Calculated results with some random noise added

- polar orthorhombic HfO2, Mg_Hf-Sc_Hf complex: approximate HSE06 complex binding energy with E_F at mid-gap -0.31 eV